Machine-learning estimates, not calculations

Zn(0001) on top of C49-structured TiSi2(111) by ML-r²SCAN+rVV10 (remark: this method has passed no lab check, and failed one on pairs that react) -> work of separation (WoS) 1.48 J/m²
ZrPtGe(001) grown on VB(111) by ML-r²SCAN+rVV10 -> work of interfacial separation 3.49 J/m²
Sn(110) grown on NiGe(101) by ML-r²SCAN+rVV10 -> work of interfacial separation 2.02 J/m²
LaH2(111) grown on CdGeAs2(110) by ML-r²SCAN+rVV10 (remark: this method failed a lab check: work of separation) -> work of interfacial separation 1.67 J/m²
P4/nmm TaMoN(001) on P-4m2 InGaSb2(100) [zincblende (110)] by ML-r²SCAN+rVV10 (remark: this method failed a lab check: work of separation) -> work of interfacial separation 0.88 J/m²
Fd-3m TiW(100) [bcc (100)] on Pm-3m MgAu(100) by ML-r²SCAN+rVV10 -> work of interfacial separation 4 J/m²
LiGa(111) grown on YGa2(10-11) by ML-r²SCAN+rVV10 -> work of interfacial separation 1.3 J/m²
P63/mmc Sr(0001) on Fddd TiSi2(010) by ML-r²SCAN+rVV10 -> work of interfacial separation 1.84 J/m²